At the ML-DFT-r2SCAN level, FeLaSiGe in No. 99 shows a room-temperature resistivity of 61 micro-ohm cm.